# Estimates from a network trained on simulations (not calculations)

When a hexagonal Ni3N(0001)/GaSe(0001) (P63/mmc) stack is calculated with ML-r2SCAN+rVV10 with HSE06 band edges (remark: this method failed a lab check), the n-type Schottky barrier height is 0.64 eV.